These calculated values have been blurred a little, so none is exact

approximate r2SCAN meta-GGA run on polar orthorhombic hafnium(IV) oxide, diffusion of interstitial cobalt, neutral charge state, unpaired electrons: 1 finished: migration barrier (along [0 0 1]) = 1.48 eV